Machine-learning estimates for possibly hypothetical materials:

C₂Li₂Pt in P-3m1 by ML-r2SCAN → ΔHf -0.21 eV atom⁻¹
AlGa₃O₃ in P-3 by ML-r2SCAN+U → ΔHf -1.84 eV atom⁻¹
barium zinc fluoride (BaZnF₄) in Pnma by ML-r2SCAN → ΔHf -3.40 eV atom⁻¹
Al₂BiSc₄Zn in R-3m by ML-r2SCAN → ΔHf -0.47 eV atom⁻¹
Sc6Ru5Ga in Immm by ML-r2SCAN → ΔHf -0.64 eV atom⁻¹
Al₈Ga₄Ni₃Sr₂Zn₃ in C2/m by ML-r2SCAN → ΔHf -0.34 eV atom⁻¹
Fe₄Ga₃HgNb₃Rh₄Ti in P-1 by ML-r2SCAN → ΔHf -0.34 eV atom⁻¹
Br₁₀Cs₃Rb₄Sc in F-43m by ML-r2SCAN+rVV10 → ΔHf -1.99 eV atom⁻¹